Estimated by a model fitted to DFT

cubic SnF₃(100) deposited on rhombohedral KNdS₂(101̄4) was studied in ML-estimated r2SCAN+rVV10, where its work of interfacial separation equals 0.59 J/m2.

Within ML-estimated r2SCAN+rVV10, I4/mcm KInTe2(211) on C2/m ZnV2O6(001) is found to have a work of interfacial separation of 0.41 J/m2.

Within ML-estimated r2SCAN+rVV10, TiSi₂(021) [Cmcm] deposited on orthorhombic perovskite NaMgF₃(001) (remark: this method failed a lab check: work of separation) is found to have a work of interfacial separation of 0.39 J/m2.

Within ML-estimated r2SCAN+rVV10, cubic MnS(100) deposited on orthorhombic antiperovskite Sr₃SiO(010) is found to have a work of interfacial separation of 1.09 J/m2.

Within ML-estimated r2SCAN+rVV10, WC-type ZrTe(101̄0) deposited on hexagonal Co(0001) is found to have a work of interfacial separation of 1.45 J/m2.

orthorhombic KO(010) deposited on orthorhombic Ca₃GeO(121) was studied in ML-estimated r2SCAN+rVV10, where its work of interfacial separation equals 0.73 J/m2.

Within ML-estimated r2SCAN+rVV10, hexagonal NiAs(101̄0) deposited on cubic GaAs(110) (remark: this method failed a lab check: work of separation) is found to have a work of interfacial separation of 0.8 J/m2.

Within ML-estimated r2SCAN+rVV10, cubic CrN(100) deposited on hexagonal Al₅C₃N(0001) is found to have a work of interfacial separation of 1.86 J/m2.

orthorhombic ScGe(001) deposited on aragonite-type LaBO₃(101) was studied in ML-estimated r2SCAN+rVV10 (remark: this method failed a lab check: work of separation), where its work of interfacial separation equals 1.13 J/m2.

Within ML-estimated r2SCAN+rVV10, bcc W(110) deposited on orthorhombic AlInN₂(110) [wurtzite (10-10)] (remark: this method failed a lab check: work of separation) is found to have a work of interfacial separation of 2.7 J/m2.

tetragonal NbTe₄(100) deposited on cubic V₃Si(100) was studied in ML-estimated r2SCAN+rVV10, where its work of interfacial separation equals 2.36 J/m2.

Within ML-estimated r2SCAN+rVV10, cubic YIr₂(110) deposited on cubic CoSi(100) is found to have a work of interfacial separation of 4.27 J/m2.